Surrogate-model predictions

SnSe2 (0001)/Rb2P3 (111) interface by surrogate r2SCAN+rVV10 → work of separation 0.6 J/m²
Sc(0001) on TiSi(210) (FeB structure) by surrogate r2SCAN+rVV10 (remark: this method has passed no lab check, and failed one on pairs that react) → work of separation 3 J/m²
Li2PdO2 (001)/CuRhO2 (10-14) interface by surrogate r2SCAN+rVV10 → work of separation 0.9 J/m²
CuTe (001)/Ba2NF (10-14) interface by surrogate r2SCAN+rVV10 (remark: this method failed a lab check: work of separation) → work of separation 0.7 J/m²
Pm-3m NdZn(100) on Fm-3m Pb(100) by surrogate r2SCAN+rVV10 → work of separation 2 J/m²
Sr3SnO (100)/Ni3C (10-14) interface by surrogate r2SCAN+rVV10 → work of separation 2.4 J/m²
FeCo (110)/Ar (111) interface by surrogate r2SCAN+rVV10 (remark: this method failed a lab check: work of separation) → work of separation 0.1 J/m²
Cu(111) on HfN(110) (rock salt structure) by surrogate r2SCAN+rVV10 (remark: this method has passed no lab check, and failed one on pairs that react) → work of separation 3.1 J/m²